Formula  Space group  Method  C44 [GPa]
rhombohedral FrYSb2Te3As3  R3  ML-r2SCAN+rVV10  12.8
tetragonal LaZn2Ca2  I4/mmm  ML-r2SCAN meta-GGA  23.7
trigonal TiW3Ni8  P3m1  ML-r2SCAN meta-GGA  109.5
MgCd2  Imma  ML-r2SCAN meta-GGA  19.7